In place of calculations or measurements, all entries below give a machine-learned model's estimate of what the named method would yield. Some random noise has been added.

Evaluating the full dissociation energy (cost of separating the cluster into a vacancy and individual dopants, all neutral) for a vacancy with four Mg on neighbouring lattice sites in Si-I with estimated HSE06 gives 5.78 eV.
Method: estimated HSE06; property: binding energy (positive if they attract) (between neutral defects); structure: the (Au$_{i}$ + Se$_{Si}$) complex in zinc-blende SiGe (F$\bar{4}$3m, modeled as an ordered alloy); value: 1.2 eV.
The pairing energy (neutral pair from neutral constituents, positive = bound) that estimated HSE06 assigns to a defect pair of substitutional Fe on the Ge site and the C interstitial in zinc-blende Si₀.₅Ge₀.₅ (an ordered alloy) is 2.2 eV.
The entry for a nearest-neighbor Cu<sub>i</sub>–Ni<sub>i</sub> pair in silicon (Si) records the estimated HSE06 binding energy of the complex (neutral defects, positive means attraction) as 0.23 eV.
With estimated HSE06, the binding energy (positive if they attract) (between neutral defects) for the Mo(Ge)-Mn(Ge) associate in Ge is about 1.85 eV.
Method: estimated HSE06; property: full dissociation energy (cost of separating the cluster into a vacancy and individual dopants, all neutral); structure: a vacancy decorated with one Al and two Ga on adjacent substitutional sites in Ge (germanium); value: 1.9 eV.
Result for a complex of one vacancy and two Zn and two Sn on adjoining lattice sites in diamond-cubic Ge (Fd-3m), estimated HSE06 level, cluster binding energy (isolated neutral vacancy and dopants minus the neutral cluster): about 3.48 eV.
The entry for a sulfur–fluorine defect pair (S_i–F_Ge) in zinc-blende Si0.5Ge0.5 (F-43m, no. 216, chemically ordered alloy) records the estimated HSE06 binding energy for neutral pair from neutral constituents (energy released on pairing) as 3.6 eV.
